Estimates for ideal, clean interfaces

Calculations on Cu(100) (Fm3̄m) on a BaNiF₆(101̄0) (R3̄m) substrate with surrogate r2SCAN+rVV10 (remark: this method failed a lab check: work of separation) yield a work of separation of 1.4 J/m².
Calculations on ZnSe(111)A (F4̄3m) on a TlBiTe₂(0001) (R3̄m) substrate with surrogate r2SCAN+rVV10 yield a work of separation of 0.3 J/m².
With surrogate r2SCAN+rVV10, we obtain for Ni₃P(101) (I4̄) on a MgTiO₃(0001) (R3̄) substrate (remark: this method failed a lab check: work of separation) a work of separation of 1.1 J/m².
Calculations on AgBr(110) (Fm3̄m) on a PdSe₂(001) (Pbca) substrate with surrogate r2SCAN+rVV10 yield a work of separation of 0.6 J/m².